Calculated results with some random noise added

Compound, Space group, System, Theory, Remark, Result
monoclinic HfO2, -, Mg occupying one Hf site in the first coordination shell of a vacancy on the O sublattice, approximate HSE06, the host may rearrange around Mg_Hf–v_O(+2), transition level for +2/0 relative to the VBM 1.52 eV
CuAu-I ordered InGaAs2, P-4m2, "complex of Be substituting for Ga and substitutional C on the As sublattice, an ordered alloy", approximate HSE06, -, fixed-charge binding energy (q = -2) -0.32 eV
4H-SiC, P63mc, Ga_Si-C_i pair, approximate HSE06, -, transition level above valence band (+1/0) 1.96 eV
sapphire (Al2O3), -, complex of magnesium on the aluminum site and substitutional zirconium on the aluminum sublattice, approximate HSE06, -, energy of the -1/-2 transition below the conduction band bottom 0.14 eV
cubic CaF2, -, Na at a Ca site next to O substituting for F, approximate HSE06, the host may rearrange around Na_Ca–O_F(+1); the host may rearrange around O_F(+1), stabilization energy of the pair in Na_Ca(0) + O_F(+1) → Na_Ca–O_F(+1) 1.54 eV
α-quartz SiO2, P3221, C occupying one O site paired with the B_Si substitutional defect at nearest-neighbour distance, approximate HSE06, -, pair binding energy (B_Si(-1) + C_O(0) → B_Si–C_O(-1)) 0.77 eV
cubic Y2O3, Ia-3, vacancy of O next to interstitial H, approximate HSE06, -, fixed-charge binding energy (q = +3) -0.42 eV
BeO, P63mc, "S_O–V_O complex [0], wurtzite", approximate r2SCAN, At the highest saddle the closed shell isn't the lowest electronic state, migration barrier (within the (0 0 1) plane) 5.33 eV
wurtzite GaN, -, F at a N site next to a Fe atom occupying a Ga site, approximate HSE06, -, CBM-referenced depth of ε(+2/+1) 2.11 eV
HfSiO4, I41/amd, Ti occupying one Hf site immediately neighbouring F on the O sublattice, approximate HSE06, -, binding energy (positive if they attract) (F_O(+1) + Ti_Hf(-1) → F_O–Ti_Hf(0)) 0.85 eV
ZrO2, P21/c, "Sr_Zr–V_Zr complex [-6], monoclinic", approximate r2SCAN, "The guest and the vacancy have formal charges of one sign, so they may repel, and be kept together only by the definition", migration barrier (along [0 1 0]) 3.49 eV
β-Ga2O3, -, Fe_Ga-In_Ga complex, approximate HSE06, -, pair binding energy for a Fermi level at the host's own trapped hole's level -0.09 eV
zinc-blende AlAs, -, nearest-neighbor pair of Te in place of one As atom and a Be atom occupying an Al site, approximate HSE06, -, binding energy of the complex formed via Be_Al(-1) + Te_As(+1) → Be_Al–Te_As(0) 0.44 eV
diamond (C), -, nearest-neighbor pair of S substituting for C and a P_C substitution, approximate HSE06, -, "complex binding energy, P_C(0) + S_C(-1) + e⁻ → P_C–S_C(-2) 2.3 eV"
GaAs, F-43m, "interstitially diffusing Si carrying total charge +2, zinc-blende", approximate r2SCAN, -, migration energy (in all three dimensions) 0.58 eV
zinc-blende InP, -, Hf on interstitial sites [+2], approximate HSE06, -, diffusion barrier (in all three dimensions) 0.88 eV
"crystalline InGaZnO4, with Ga and Zn ordered in rows", -, single W atom replacing In immediately neighbouring a vacancy left by a missing Ga atom, approximate HSE06, W_In–v_Ga(0) can rearrange into a lower defect; W_In–v_Ga can rearrange into a lower defect; W_In(+3) may not be converged; the host may rearrange around v_Ga(0); v_Ga can rearrange into a lower defect, equilibrium binding energy at mid-gap 2.9 eV
wurtzite AlN, -, Si occupying one Al site next to a single Hf atom replacing Al, approximate HSE06, -, fixed-charge binding energy for Hf_Al(0) + Si_Al(+1) → Hf_Al–Si_Al(+1) -0.2 eV
β-Si3N4, -, Al-on-Si substitution next to the B_Si substitutional defect, approximate HSE06, the host may rearrange around Al_Si–B_Si(+1), transition level above valence band (+1/0) 0.7 eV
"zircon, ZrSiO4", -, interstitially diffusing Ca [+2], approximate r2SCAN, -, migration barrier (along [0 0 1]) 0.01 eV
HfZrO4, Pc, "nearest-neighbor pair of yttrium in place of one zirconium atom and fluorine replacing an oxygen atom, an ordered alloy", approximate HSE06, -, reaction energy gain for F_O(-1) + Y_Zr(-1) → F_O–Y_Zr(-2) 0.23 eV
hexagonal La2O3, -, Hf_La-O_i complex, approximate HSE06, the host may rearrange around Hf_La–O_i(-3), defect-pair binding energy for Hf_La(-1) + O_i(-2) → Hf_La–O_i(-3) 0.08 eV
sinoite (Si2N2O), -, oxygen on the nitrogen site beside oxygen on the nitrogen site, approximate HSE06, -, binding energy (positive if they attract) (O_N(+1) + O_N(+1) → O_N–O_N(+2)) -0.74 eV
rutile (TiO2), -, Ti monovacancy paired with a single O vacancy at nearest-neighbour distance, approximate HSE06, sensitive to the host's soft mode; the host may rearrange around v_O–v_Ti(+2); a lower state of v_O–v_Ti(+2) may be missing; the host may rearrange around v_O–v_Ti(+1), thermodynamic charge transition level (+2/+1) from the valence band 0.08 eV